According to ML-r2SCAN meta-GGA, Rh and La on each other's sites in tetragonal La10Ga3BiRh2 [I4/mcm] (charge: 0) has an energy to exchange two nearby atoms of 2.5 eV.

At the ML-r2SCAN meta-GGA level, triclinic La4MgFe [P-1] shows a plasma frequency of 1.8 eV.